Machine-learning estimates, not calculations

monoclinic HfO2, Ca_Hf-P_O complex | ML-HSE06 | stabilization energy of the pair in Ca_Hf(0) + P_O(+5) → Ca_Hf–P_O(+5): 3.25 eV
3C-SiC (F-43m), substitutional Be on the C site directly beside Al occupying one C site | ML-predicted HSE06 (remark: shallow levels aren't counted) | transition level above valence band (+1/0): 0.95 eV
2H-MoS2 (P63/mmc), substitutional W on the Mo sublattice next to Y at a Mo site | ML-predicted HSE06 | binding energy of the pair in charge state -1: -0.04 eV
alpha-quartz SiO2 (P3221), complex of substitutional beryllium on the silicon sublattice and substitutional carbon on the oxygen sublattice | ML-predicted HSE06 (remark: shallow levels aren't counted) | transition level above valence band (-1/-2): 5.84 eV
Si-I, complex of palladium substituting for silicon and a beryllium atom at an interstitial site | ML-predicted HSE06 | fixed-charge binding energy (q = +1): 1.17 eV
diamond, Ca in place of one C atom paired with a Sn_C substitution | surrogate HSE06 | E_B (neutral): 4.72 eV
wurtzite ZnO, Y_Zn-Cl_i pair | surrogate HSE06 | fixed-charge binding energy for Y_Zn(+1) + Cl_i(+1) → Y_Zn–Cl_i(+2): -0.36 eV
In0.5Ga0.5As, with In and Ga in alternate (001) planes (the real alloy is mostly random), Ba atom at an interstitial site [+2] | ML-r2SCAN | hopping barrier for long-range diffusion: 1.32 eV
wurtzite GaN, hafnium replacing a gallium atom beside chlorine substituting for nitrogen | estimated HSE06 (remark: shallow levels aren't counted) | thermodynamic +3/+1 level above the valence band: 2.39 eV
rhombohedral LaAlO3 (R-3c), Cl on O's site next to interstitial vanadium (V, which isn't a vacancy) | ML-predicted HSE (remark: shallow levels aren't counted) | trap level E$_{t}$ − E$_{v}$ (+2/+1): 4.13 eV
rutile SnO2, complex of substitutional K on the Sn sublattice and substitutional S on the O sublattice | ML-HSE06 | pair binding energy at total charge +3: 5.56 eV
YOF (R-3m), Pt(i) in charge state +2, rhombohedral | ML-r2SCAN | migration barrier: 1.89 eV